Estimates, from a fitted model

compound | ML-estimated thermal conductivity κ [W m⁻¹ K⁻¹]
LiSm0.98Er0.02F4 = 3.80
BrCa1.92Cd0.08H3 = 2.85
Eu3Te4Br = 0.87
Sm2Re2O7 = 3.07
Ba3InSb3 = 0.77
Cs4PdF6 = 0.72
Ba1.92La0.001F1.08 = 7.4
Zn0.6Mg0.4Se = 3.94
SrIn4Se7 [Pc] = 0.65
Yb2Zr2O7 = 2.51
NaZnCl3 = 1.03
KPb2Br5 = 0.394
GaGeTe3 = 1.04
Tb4Ni2RuS10 = 1.35
HfNbMo = 26.8
TbSc0.95Fe0.05O3 = 2.87
RbPtBr3 = 0.67
SrMg(GeO3)2 = 3.83
LiSbTeO [P4/nmm] = 1.67
Pb3NaRe2O9 = 1.37
Sm2Ge2O7 = 2.56
BiAsF8 [P21/m] = 0.89
Cr6Ga5Se = 3.17
GaAgSnSe4 = 0.85
RbScTe2 [Fm-3m] = 1.54
Be0.02Cd0.98Te = 3.26
Ag1.91Tl0.08S = 0.274
Na2B7H5O14 = 1.86
Cu1.88Mn0.74Fe0.38Yb0.1B0.9O5 = 3.34
Hg0.4Cd0.6Te = 1.03
Al2VO5 = 5.5
La2Nb3Fe25As18 = 2.24